None of the values below was calculated or measured; each is a machine-learned estimate of what the named method would yield. Some random noise has been added.

Density functional theory with estimated HSE puts the E_bind (> 0 is attractive) for neutral defects for a complex of S on the Si site and the C interstitial in zinc-blende Si0.5Ge0.5 (F-43m, no. 216, ordered alloy structure) at 1.5 eV.
Checked the estimated HSE binding energy of the complex (> 0 is attractive) for neutral pair from neutral constituents for the gallium–titanium complex (Ga_Ge–Ti_Ge) in diamond-cubic germanium and got 0.3 eV.
The estimated HSE result for the Eb (neutral defects, energy released on pairing) of the sodium-zinc pair (Na_Si–Zn_Si) in zincblende Si₀.₅Ge₀.₅ (F-43m, No. 216, an ordered alloy) is 1.0 eV.
Estimated HSE pairing energy for neutral defects (positive if bound) for the La_Si-Ag_Si complex in zinc-blende SiGe (ordered arrangement of the alloy atoms): 1.0 eV.
Note on a monovacancy with one S and three Bi substituted in its first shell in germanium: vacancy-dopant cluster binding energy (amount by which the neutral cluster lies below all its isolated neutral parts) with estimated HSE is 7.1 eV.
At the estimated HSE level, the pairing energy for neutral defects (isolated defects minus complex) for Fe on Ge's site next to interstitial Cr in zinc-blende SiGe (F-43m, an ordered alloy) is 2.1 eV.
The predicted binding energy (positive if they attract) (between neutral defects) for Bi on Si's site next to Ru on Si's site in diamond cubic Si (Fd-3m), using estimated HSE, is 1.4 eV.
